Surrogate-model predictions for possibly hypothetical materials (not calculations).

crystal & symmetry & case & method & remark & result \\
\hline
CdBeS$_{2}$(101) & Pnma & - & ML-r²SCAN+rVV10 & - & IP 6.31 eV \\
AlInAg$_{2}$O$_{4}$ & P$\bar{3}$m1 & silver-on-indium antisite defect & ML-r²SCAN with HSE06 band edges & further charges may be stable & (+/0) donor level above the valence band 0.59 eV \\
crystalline W$_{3}$Mo/a-ZrO$_{2}$ gate stack, interfacial oxygen 2 nm⁻² & - & - & ML-DFT-r2SCAN & a learned potential made the glass & unrelaxed work of adhesion 3.18 J m⁻² \\
amorphous SiO2/HfO2 with an oxide layer of 75% W and 25% V & - & - & ML-DFT-r2SCAN & a learned potential made the glass; this method failed a lab check; the HfO2 is largely crystalline & threshold voltage shift ΔV$_{th}$ -0.213 V \\
BiAuW$_{5}$ & P3m1 & - & ML-DFT-r2SCAN & - & ΔE$_{f}$ 0.17 eV/atom \\
tellurium(IV) oxide (TeO$_{2}$) & P$\bar{1}$ & (111) slab & ML-r²SCAN+rVV10 & - & surface formation energy 0.43 J m⁻² \\
glassy tantalum tellurium aluminum titanium oxide (Te/(Ta+Te+Al+Ti) = 0.42, Al/(Ta+Te+Al+Ti) = 0.08, Ti/(Ta+Te+Al+Ti) = 0.07) & - & - & ML-DFT-r2SCAN & a learned potential made the glass & estimated energy gap including band tails 2.89 eV \\
KCsSiTeS$_{2}$ & I4/m & - & ML-DFT-HSE06 & - & estimated bandgap energy 3.02 eV \\
junction between Ag$_{0.5}$K$_{0.5}$TaO$_{3}$ and KNbO$_{3}$ on a (001) PbSn$_{0.5}$Ti$_{0.5}$O$_{3}$ substrate & - & - & an ML model of a dielectric-dependent hybrid+SOC & this method failed a lab check & conduction band lineup (KNbO$_{3}$ measured from K$_{0.5}$Ag$_{0.5}$TaO$_{3}$) -0.77 eV \\
K2CuP2O7 & Pnma & - & ML-DFT-r2SCAN & - & estimated bandgap energy 1.70 eV \\
glassy Te-P-Sb-Ga (21 at.% P, 13 at.% Sb and 10 at.% Ga, balance Te) & - & - & ML-r²SCAN+D3 & a learned potential made the glass & estimated electronic gap not counting tail states 1.00 eV \\
AuTc on amorphous HfO2 & - & - & ML-DFT-r2SCAN & a learned potential made the glass; this method failed a lab check & effective work function of the metal on the dielectric 4.56 eV \\
Ti$_{2}$CCl$_{2}$ & P3$_{1}$21 & - & ML-r²SCAN+rVV10 & - & estimated bandgap energy 0.00 eV \\
Ge(111) contacted by NbAl$_{3}$ & - & - & ML-DFT-r2SCAN & - & interfacial energy per unit area (γ$_{int}$) 1.25 J m⁻² \\
Al$_{2}$HgS$_{4}$ & Fd$\bar{3}$m & - & ML-DFT-r2SCAN & - & average LTC at 300 K excluding isotope scattering, from r2SCAN Boltzmann transport calculations 3.4 W/m·K \\
Pb3TeSe2 & P-3m1 & - & ML-DFT-r2SCAN & without LO-TO splitting & maximum zone-center phonon frequency (no LO-TO splitting) 131 1/cm \\